Estimates, from a fitted model

For each compound: ML-estimated optical refractive index; ML-estimated band gap energy [eV]; ML-estimated enthalpy of formation ΔH_f [eV/atom]
C₂P₂Zn: 2.24, 3.0, 0.36
AgBiP₂Se₅.₆O₀.₄: 3.42, 1.5, -0.26
CaMg2P2: 2.78, 2.1, -1.1
AlCrS₆Te: 2.95, 1.4, -0.64
Ag₅O₆Re: 2.65, 1.5, -0.73
Zr₀.₅₇Fe₀.₄₃O₁.₉₀₀₉: 2.34, 2.1, -2.9
CrO₄S: 1.79, 3.4, -1.8